Surrogate-model predictions for possibly hypothetical materials.

Al4 Ca2 Ga3 Ge1 in P-4m2, #115 | ML-DFT-r2SCAN | predicted energy gap: 0.00 eV
Cd1 O10 P2 V2 in Fdd2, #43, migration of the Cd vacancy, ion charge: 2, path: the easiest | ML-HSE06 on a learned potential's paths | activation energy for migration: 2.99 eV
H9C12I4Br2O2 in P-1, #2 | ML-r2SCAN+rVV10 | effective mass of electrons: 3.6 m₀
Ge4 In1 Mo3 Sr2 in P-4m2, #115 | ML-DFT-r2SCAN | B0: 94 GPa
Rh in Fm-3m, dilute W solute | ML-DFT-r2SCAN | E_sol relative to the pure solute element: -1.14 eV
C10H8CdN6S2 in P-1 | ML-DFT-r2SCAN | average lattice thermal conductivity κL at 300 K without isotope scattering (Boltzmann transport equation, r2SCAN): 1.11 W m⁻¹ K⁻¹
Co2 Ge2 N1 Sr2 (010) surface in C2/m, #12 | ML-RPBE | Ead of N using RPBE: 0.19 eV
Hg1 I1 S2 (001) surface in P21/c, #14 | ML-RPBE | adsorption energy of NH2 calculated with the RPBE functional: 1.05 eV
Al1 Mn2 Sb9 (010) surface in Pca21, #29 | an ML model of the study of adsorption in HSE06+D4 (starting from r2SCAN+rVV10's structures) | oxygen adsorption energy E_ads at the HSE06-D4 level: 0.55 eV
Ag1 N2 Ta1 in C2/m, #12 | ML-DFT-r2SCAN | hole eff. mass: 0.61 m₀
ScPO4 in I41/amd, Sc vacancy, in the growth that favours it most | ML-r2SCAN with HSE06 band edges (remark: further charges may be stable) | defect formation energy at mid-gap: 1.51 eV
YMgCo2 in P4/mmm | ML-DFT-r2SCAN | plasma frequency: 3.33 eV
Sc1 Se1 Zr1 in Cmcm, #63 | ML-DFT-r2SCAN | plasma frequency: 3.05 eV
tetragonal double perovskite Sr2GaSbO6, substitutional W on the Ga site (WGa) | ML-r2SCAN with HSE06 band edges (remark: further charges may be stable) | ε(0/+1) − Ev: 3.21 eV
Ho1 S2 in P21/c, #14 | ML-r2SCAN+rVV10 | modulus of rigidity: 53 GPa
Ta(110) on Ga2O3(010) (β-gallia structure) | ML-r2SCAN+rVV10 (remark: this method failed a lab check) | work of separation (WoS): 3.48 J/m2
1L ZrSe2 contacted by TiS2 | ML-r2SCAN+rVV10 with HSE06 band edges (remark: this method failed a lab check) | electron injection barrier: 0.88 eV
LiPbGaF6 in P-31c | ML-DFT-r2SCAN | high-frequency dielectric constant ε∞ (r2SCAN): 2.50
Cr1 O4 Sr1 in R-3m, #166, substitutional Na on the Sr site (NaSr), at the allowed chemical potentials that minimize its formation energy | ML-r2SCAN with HSE06 band edges (remark: further charges may be stable) | defect formation energy at mid-gap: 1.22 eV
Al25 Ir9 Rh3 Sr1 in R32, #155 | ML-DFT-r2SCAN | modulus of rigidity: 71 GPa
NaTl3Cu4Te2O12 in C2/m, at 300 K | ML-DFT-r2SCAN | κL (isotopically pure): 0.82 W m⁻¹ K⁻¹
K3OAt in P63/mmc | ML-r2SCAN+rVV10 | predicted energy gap: 1.62 eV
CdTeO4 in P2/c | ML-DFT-HSE06 | static k value: 10.9
Fm-3m PbF2(111) on Fd-3m Si(110) | ML-r2SCAN+rVV10 with HSE06 band edges | VBM of PbF2 relative to Si: -3.04 eV
LaYO3/Ba0.5Sr0.5Zr0.75Sn0.25O3 on La0.5Y0.5Al0.25Sc0.75O3(001) | an ML model of a dielectric-dependent hybrid with spin–orbit coupling (remark: this method failed a lab check) | CBM of Ba0.5Sr0.5Zr0.75Sn0.25O3 relative to LaYO3: -1.42 eV
Ge1 Sc2 Se5 in P1, #1 | ML-r2SCAN+rVV10 | formation enthalpy: -1.31 eV atom⁻¹
Al22 Fe1 Ga14 Mg21 in Cmmm, #65 | ML-DFT-PBEsol | ρ(300 K): 29.7 uOhm cm
BeCd2Si3As6 in Pna21, (010) surface | ML-DFT-r2SCAN | ionization energy: 5.27 eV
Al1 C1 Ge1 N1 in P-42m, #111 | ML-DFT-PBEsol | B0: 197 GPa
Ca1 I6 La2 in C2/m, #12 | ML-r2SCAN+rVV10 | B0: 16.5 GPa
Au(111)/Ta2O5(110) | ML-r2SCAN+rVV10 with HSE06 band edges (remark: this method failed a lab check) | electron injection barrier: 2.44 eV
1L antimonene contacted by Ti(11-20) | ML-r2SCAN+rVV10 with HSE06 band edges (remark: this method failed a lab check) | electron injection barrier: 1.27 eV